Estimates, from a fitted model

Columns: ML-estimated Debye temperature θ_D [kelvins]; ML-estimated melting point [K]
CsSnSeN = 164 969
VSnPd<sub>2</sub> = 205 1484
Mo<sub>4</sub>Ga<sub>20</sub>Be = 296 971
LaCoPd = 192 1215
Mn<sub>3</sub>SiRh = 470 1553
Ir<sub>0.819</sub>Ti<sub>0.091</sub>Se<sub>2</sub> = 251 1489
Y<sub>0.9</sub>Nd<sub>0.1</sub>NiAl<sub>4</sub>Ge<sub>2</sub> = 424 1413
PPd<sub>5</sub> (No. 12) = 254 1369
Tl2SnO3 = 176 1008
PSe<sub>2</sub> = 157 663
LiGaHg<sub>2</sub> = 155 589
RbDy2LiSe4 = 228 1646
Pb0.35Sn0.343Ge0.007In0.3S = 204 968
Ta<sub>4</sub>Te<sub>16</sub>Pt<sub>3</sub> = 164 1371
HoCr<sub>2.2</sub>Cu<sub>0.8</sub> = 290 1346
Na<sub>0.64</sub>Al<sub>0.98</sub>Si<sub>1.36</sub>Ga<sub>0.014</sub> = 406 948
Rb<sub>2</sub>InAg<sub>5</sub>S<sub>5</sub> = 181 1069
Co2Hg3O6 = 223 1202
Nb<sub>0.77</sub>B<sub>2</sub>Mo<sub>0.23</sub> = 838 3071
Ca0.26Yb0.74 = 127 1005
LaFeSbO<sub>0.87</sub>F<sub>0.13</sub> = 278 1666
Nb0.4Mo0.6B2 = 779 2788
Cu<sub>2</sub>P<sub>3</sub> = 383 1018
GdAgSn = 254 1571